# ML estimates for real and hypothetical materials (not calculations)

When Ba6Sr4Mg3In5 (P-1) is calculated with ML-r²SCAN, the lowest plasma frequency ω_p is 0.97 eV.